Properties predicted by machine learning for materials that may not exist (not calculations):

We ran ML-r²SCAN+rVV10 on CsAsS(21-31) (space group R-3, No. 148) and found that its VBM depth below vacuum is 3.62 eV.
We ran ML-r²SCAN+rVV10 on Zn4SnS6(100) (space group C222, No. 21) and found that its VBM depth below vacuum is 6.40 eV.
When the (111) surface of AlPaBr8 (space group Pm) is calculated with ML-r2SCAN, the VBM depth below vacuum is 7.34 eV.
We ran ML-r2SCAN on SrPtV2O8(01-12) (space group P-3m1, No. 164) and found that its VBM depth below vacuum is 7.01 eV.
We ran ML-r²SCAN+rVV10 on MgTe(100) (space group Pm-3m, No. 221) and found that its VBM depth below vacuum is 5.76 eV.
When Nb13InGa2RuO36(211) (space group Ima2, No. 46) is calculated with ML-r2SCAN, the VBM depth below vacuum is 5.48 eV.
We ran ML-r2SCAN on CuIn2GeTe2(110) (space group Pbcn, No. 60) and found that its VBM depth below vacuum is 4.85 eV.
We ran ML-r2SCAN on La2BeO4(100) (space group I4/mmm, No. 139) and found that its VBM depth below vacuum is 4.77 eV.